# Machine-learning estimates (not simulated directly)

## TaNi2Ga in contact with Si(100), with Be segregated at the interface
ML-DFT (r2SCAN) results
γ_int: 0.56 J m⁻²

## Sr9Mg3Cd4S16 [Pmn2_1], point defect S_Mg, growth conditions giving the lowest defect formation energy
ML-r²SCAN with HSE06 band edges results
remark: further charges may be stable
defect formation energy E^f for a mid-gap Fermi level: 1.47 eV

## Sr2AgRhO6 [P2_1/c]
ML-DFT (r2SCAN) results
free-carrier plasma frequency: 1.20 eV

## KPdPaS3 [Cmcm]
ML-r²SCAN+rVV10 results
G: 21.4 GPa

## a-Ca–Al–Si–O (23 at.% Ca, 14.8 at.% Al, 5.7 at.% Si and 56.5 at.% O)
ML-r²SCAN+rVV10 results
remark: a learned potential made the glass
elastic modulus: 84 GPa

## Nb2PTe10 [P2_12_12], point defect V_P
ML-hybrid DFT (HSE06) results
remark: further charges may be stable
ε(−/0) − Ev: 0.55 eV

## glassy Ga₉As₅₇S₃₄ (at.%)
ML-r²SCAN+D3 results
remark: a learned potential made the glass
estimated energy gap excluding band tails: 1.49 eV

## C13H13OP [Pc]
ML-DFT (r2SCAN) results
K0: 9.3 GPa

## Ac4Ca3O4Se4 [I-42m]
ML-DFT (r2SCAN) results
G: 34.0 GPa

## LiLuW2O8 [P2/c]
ML-DFT (r2SCAN) results
K0: 97 GPa

## Ti6AlSb [Pm-3]
ML-DFT (r2SCAN) results
E_f: -0.32 eV per atom

## AlGa7Rh8O24 [R3c]
ML-hybrid DFT (HSE06) results
estimated band gap: 3.15 eV

## amorphous SiO2/HfO2 with an oxide layer of 75% Th and 25% Lu
ML-DFT (r2SCAN) results
remark: a learned potential made the glass; this method failed a lab check; the HfO2 is largely crystalline
Vth change: -0.329 V

## BaAu2F12 [P-3]
ML-DFT (r2SCAN) results
electron band mass: 6.5 m_0

## K2TiTe3O12 [Pnma]
ML-DFT (r2SCAN) results
E_f: -1.68 eV per atom

## Ag6TeS3Br4 [R3m]
ML-r²SCAN+rVV10 results
electron band mass: 0.45 m_0

## TaIr3 in contact with InP(100)
ML-r²SCAN with HSE06 band edges results
remark: this method failed a lab check
Schottky barrier to the conduction band: 0.41 eV

## Y(10-10)/SnS monolayer contact
ML-r²SCAN+rVV10 results
ideal work of separation (unrelaxed): 4.47 J m⁻²

## a-B–Zr–Y–O–N (27.2 at.% B, 8.6 at.% Zr, 7.3 at.% Y, 32.4 at.% O and 24.4 at.% N)
ML-DFT (r2SCAN) results
remark: a learned potential made the glass
zero-frequency dielectric constant: 12.0

## GaAl2N3 [Cm], Si on Al's site
ML-r²SCAN with HSE06 band edges results
remark: further charges may be stable
ε(0/+) − Ev: 4.66 eV

## a-GaGeS (atomic ratio Ga:Ge:S = 30:38:32)
ML-DFT (r2SCAN) results
remark: a learned potential made the glass
zero-frequency dielectric constant: 16.9

## Hf(0001)/InSe monolayer contact
ML-r²SCAN+rVV10 with HSE06 band edges results
remark: this method failed a lab check
Schottky barrier to the conduction band: 0.98 eV

## Li2ZnSeS [R3m], Zn migration by the interstitial mechanism, charge: 1, path: the easiest
ML-HSE06 on a learned potential's paths results
migration energy ΔEm: 0.48 eV

## Al2NbO5 [Pnnm]
ML-DFT (r2SCAN) results
static dielectric constant: 14.2